Surrogate-model predictions

[estimated HSE06] monoclinic HfO2 [P21/c], K on Hf's site next to Ta on Hf's site: E_bind (isolated defects minus complex) for neutral pair from neutral constituents = 3.95 eV
[ML-HSE06] 4H-SiC, substitutional B on the C site paired with the N interstitial (B_C–Nᵢ) (remark: shallow levels aren't counted): (+/0) defect level below the bottom of the conduction band = 1.82 eV